Al0.6875Ga0.3125As/Al0.4375Ga0.5625As on InP(001) / ML-HSE06+SOC (remark: this method failed a lab check) / conduction-band edge of Al₀.₄₃₇₅Ga₀.₅₆₂₅As above that of Al₀.₆₈₇₅Ga₀.₃₁₂₅As -0.06 eV
AlAs0.5P0.5/Al0.875Ga0.125As0.4375P0.5625 on InP(001) / ML-HSE06+SOC (remark: this method failed a lab check) / conduction-band edge of Al₀.₈₇₅Ga₀.₁₂₅As₀.₄₃₇₅P₀.₅₆₂₅ above that of AlAs₀.₅P₀.₅ 0.03 eV